ML estimates for known or invented materials.

Compound & Symmetry & Case & Theory & Remark & Result \\
\hline
Li$_{13}$CaY$_{3}$As$_{8}$ & P-1 & 300 K & ML-r2SCAN+rVV10 & - & lattice thermal conductivity κ$_{l}$ in the absence of isotopic disorder 2.06 W/(m·K) \\
InBi on top of 4H-SiC (000-1) & - & - & ML-r2SCAN with HSE06 band edges & this method failed a lab check & n-type Schottky barrier 2.56 eV \\
non-crystalline Ga$_{12}$P$_{88}$ & - & - & ML-r2SCAN with HSE06's shift & a learned potential made the glass; this method failed a lab check & predicted Tauc gap 1.64 eV \\
BN (boron nitride) & P6$_{3}$mc & point defect Be$_{B}$ & ML-r2SCAN with HSE06 band edges & further charges may be stable & acceptor level (0/−1) above E$_{v}$ 0.51 eV \\
MgZn3(NH2)2F6 & Pmn21 & - & ML-hybrid DFT (HSE06) & - & E$_{f}$ -1.78 eV atom⁻¹ \\
GaP0.4375Sb0.5625/Zn0.9375Mg0.0625Se0.4375Te0.5625 on GaAs(001) & - & - & ML-HSE06 + spin-orbit coupling & this method failed a lab check & E$_{c}$(second layer) - E$_{c}$(first layer) 0.13 eV \\
1L-α-In$_{2}$Se$_{3}$ (octahedral In down)/AuAl$_{2}$ (111) interface & - & - & ML-r2SCAN+rVV10 & - & rigid work of separation 1.39 J/m^2 \\
Ca$_{2}$BiTaO$_{6}$ & Cmc2$_{1}$ & 300 K & ML-DFT (r2SCAN) & - & lattice thermal conductivity κ$_{l}$ in the absence of isotopic disorder 1.45 W/(m·K) \\